Estimates, from a fitted model

For each compound: ML-estimated highest Raman-active frequency [THz]; ML-estimated modulus of compression [gigapascals]; ML-estimated Debye temperature [kelvins]; ML-estimated melting point [K]
Cs$_2$LiYIrF$_{10}$ is 19 32 232 910
Ho$_2$S$_2$O is 14 100 308 2000
Sr$_2$Hf$_{0.89}$Zr$_{1.11}$O$_6$ is 24 160 498 3000
Si0.2In0.8 is 6.2 48 141 470
Na$_{2.94}$Ag$_{0.06}$ErCl$_6$ is 8.5 21 226 840
K$_2$PdN$_2$ is 32 37 266 900
TlI3 is 4.6 10 92.1 490
BMg$_2$IO$_7$ is 40 90 468 1200